## TiNi/InGaAs₂(001) interface
ML-r2SCAN with HSE06 band edges results
remark: this method failed a lab check
n-type Schottky barrier: -0.16 eV

## ReSi on InAlAs2(001)
ML-r2SCAN with HSE06 band edges results
remark: this method failed a lab check
n-type Schottky barrier: 0.61 eV

## YIr on β-Ga2O3(-201)
ML-r2SCAN with HSE06 band edges results
remark: this method failed a lab check
n-type Schottky barrier: -0.19 eV

## YIn3 on AlSb(110)
ML-r2SCAN with HSE06 band edges results
remark: this method failed a lab check
n-type Schottky barrier: 0.84 eV

## YAu/Ge(110) interface
ML-r2SCAN with HSE06 band edges results
remark: this method failed a lab check
n-type Schottky barrier: 0.48 eV

## AuPb2 on Ga2AsP(001)
ML-r2SCAN with HSE06 band edges results
remark: this method failed a lab check
n-type Schottky barrier: 1.32 eV

## CuGa₂/N-terminated diamond(001) interface
ML-r2SCAN with HSE06 band edges results
remark: this method failed a lab check
n-type Schottky barrier: 3.33 eV

## TiSb₂/ZnTe(110) interface
ML-r2SCAN with HSE06 band edges results
remark: this method failed a lab check
n-type Schottky barrier: 1.18 eV